Estimates, from a fitted model

For each compound: ML-estimated volume per atom [Å³]; ML-estimated Debye temperature [K]
P21/m K2LuSi4HO11, 13.75, 433
Ba2TaN3, 19.90, 249
RbGeBiSe4, 30.6, 154
NbH6C2I3Te2, 21.0, 142
CaNd2ZnO5, 13.54, 420
HfFe0.01Co0.99Sb, 18.33, 340
Cr2P2H4C2O9F2, 11.42, 395
P41212 Gd2Au5Br21, 32.4, 108
Rb5AgSn2S7, 31.0, 162
V0.2Ni0.8Cl3, 22.4, 216
K2SBr4O4, 24.2, 152
TbTiSb, 23.3, 251
Ti4TeH8Cl4O2, 14.77, 269
Mn2GeCl2 (P21/c, monoclinic), 20.8, 235
GaH5C2SN3, 11.99, 263
TiCuS2, 16.73, 338
Er2H12K3Sc, 13.84, 355
BiSb2BrO4, 18.26, 223
C2PbH2S3Br8, 25.9, 130
Sr3Lu2Cu2S2O5, 16.02, 326
Tl2TeI1.8Br4.2, 35.2, 113
Na2BeSi4H8Se14, 22.0, 187
KLuGeSe4, 28.1, 175
Tb4Ti(SO)4, 17.37, 335
CsLiW0.1Mo2.9O10, 15.52, 264
Nb3C2, 12.75, 565
CuK8C4SClO, 25.9, 228
NaCs2Al2EuO6, 16.48, 322
BaH4N2, 12.29, 270
Ni0.81Co0.19S2 (Pa-3, cubic), 15.31, 434
CeHGe3S6, 21.8, 238
Ta7Pt, 17.62, 267